KVO3 (Pbcm) | ML-DFT-r2SCAN | electron effective mass 6.1 m_e
Mg$_5$Zn$_5$Te$_4$Se$_6$ (No. 2) | ML-r2SCAN+rVV10 | hole mass 0.79 m_e
Pnma SrTa2O6(100) on F-43m CdS(110) | ML-r2SCAN+rVV10 with HSE06 band edges | valence offset (film less substrate) -2.29 eV
NdHg6 (P4/mmm), (111) surface | ML-DFT-r2SCAN | surface energy 0.51 J/m2
Pb2ZrTiO6 (R3m), V on Zr's site | ML-r2SCAN with HSE06 band edges (remark: further charges may be stable) | transition level above valence band (0/-1) 2.48 eV
a-Si$_{13.9}$Ta$_{12}$Y$_{6.5}$O$_{67.6}$ | an ML model of a learned potential | density 4.80 g/cm³
amorphous N79Cr10Mo11 | ML-DFT-r2SCAN (remark: a learned potential made the glass; the modulus is about 15% above a fully relaxed glass's) | Young's modulus 64 GPa
AgTl$_2$SbO$_4$ (No. 121) | ML-DFT-r2SCAN | mean linear thermal expansion at 300 K 17.6 ppm/K